Estimates, from a fitted model

# ML-estimated volume per atom [Å³/atom]; ML-estimated Debye temperature [K]; ML-estimated formation enthalpy [eV/atom]; ML-estimated thermal conductivity [W/(m K)]
CNb3N2Br13 (space group P21) = 29.6 140 -0.75 0.94
K4NaIO6 = 16.12 340 -1.49 1.22
EuIn2Au2 = 23.7 160 -0.58 23.6
vanadium iron oxide V2Fe2O7 = 11.48 490 -2.10 4.74
Al2SnBr6O = 30.9 130 -1.47 0.59
SrNa5SO2 = 19.06 360 -1.59 2.39
indium iron antimonide In0.01Fe1.013Sb (space group #194) = 17.66 320 -0.08 6.0
Na2InSi4S10F = 22.8 270 -1.10 0.98
rubidium gallium copper iodide RbGaCuI6 = 40.0 110 -0.78 0.57
Ca2CuGe2O7 = 13.58 370 -2.33 3.07
V6H3FNaO = 10.14 520 -0.88 11.5
Sc-Sn compound Sc3Sn5 = 23.1 270 -0.63 15.3
C7I7AlBr2O4 = 28.6 130 -0.40 1.31
CaHfAs2O8 = 13.44 410 -2.49 3.63
manganese thallium indium sulfide MnTlIn3S6 = 23.9 210 -0.74 0.96
sodium molybdenum tantalum oxide NaMoTa2O7 = 11.77 450 -2.70 2.55
Sc-Rh compound ScRh2 = 16.02 350 -0.66 22.0
PtH5B3O2Cl3 = 14.67 190 -0.85 1.67
TlSi3H2Se = 20.1 210 -0.08 2.17
LiInSiS4 = 22.2 280 -1.00 2.19
ytterbium vanadium sulfide YbV6S8 = 16.37 380 -1.28 3.57
Na1.8Ag0.2Ge2S5 = 23.8 230 -0.77 1.21
Mn8H36B6BaO2 = 9.11 400 -0.31 2.30
ZnTe2PbO7 = 13.39 320 -1.32 1.72
Zr5As3N = 17.48 350 -1.35 6.5
H16Fe2Se2O17 = 9.53 370 -1.08 1.67
RbSm(WO4)2 = 13.98 310 -2.70 2.46
thallium copper iodide Tl3Cu2I5 = 34.1 110 -0.50 0.324
Ba2CaCr2MgBr14 = 29.6 160 -1.75 0.51
Rb5Er4Si4O16F = 15.03 390 -3.29 1.39
Ca-Ce-Bi compound Ca2.99Ce1.01Bi3 = 32.3 200 -1.05 1.26
SrNbBr4O15 = 15.92 270 -0.68 1.33